sodium trivanadate (NaV3O8) in P21/m, Se_O | ML-r2SCAN+rVV10 with HSE06 band edges (remark: further charges may be stable) | (0/-) CTL above the VBM 2.77 eV
amorphous Hf77Al20Ni3 oxynitride with 32% N | ML-r2SCAN+rVV10 (remark: a learned potential made the glass) | mass density 8.83 g/cm³